# Output of a DFT surrogate for possibly hypothetical materials (not calculations)

Q: What does ML-r2SCAN with HSE06 band edges give for the N self-interstitial in monoclinic Mg2GaPN4 [Pc] (remark: further charges may be stable)?
A: The (0/-1) defect level above the top of the valence band is 2.7 eV.

Task: estimate the ML-r²SCAN result for Li on 4H-SiC(000-1).
Answer: specific interfacial energy 1.1 J m⁻²